ML estimates for possibly hypothetical materials (not simulated directly).

Q: What does ML-r²SCAN+rVV10 give for amorphous In50B50 oxide (remark: a learned potential made the glass)?
A: The density is 4.93 g/cm³.

Q: What does ML-r²SCAN+rVV10 give for amorphous W56Hf40Ti4 oxide (remark: a learned potential made the glass)?
A: The density is 6.46 g/cm³.

Q: What does ML-DFT-r2SCAN give for amorphous W61Co27Pb12 (remark: a learned potential made the glass)?
A: The density is 15.47 g/cm³.

Task: estimate the ML-DFT-r2SCAN result for amorphous Ir73Ni27 (remark: a learned potential made the glass).
Answer: density 16.00 g/cm³

Q: What does ML-r²SCAN+rVV10 give for amorphous In30Ag7Te48Se15 (remark: a learned potential made the glass)?
A: The density is 5.88 g/cm³.

Q: What does ML-r²SCAN+rVV10 give for amorphous Si0.86B0.14O0.99N0.63 (remark: a learned potential made the glass)?
A: The density is 2.50 g/cm³.

Q: What does ML-r²SCAN+rVV10 give for amorphous Si69Ti31 oxide (remark: a learned potential made the glass)?
A: The density is 2.55 g/cm³.

Q: What does ML-r²SCAN+rVV10 give for amorphous La0.6W0.4O0.96N0.76 (remark: a learned potential made the glass)?
A: The density is 6.94 g/cm³.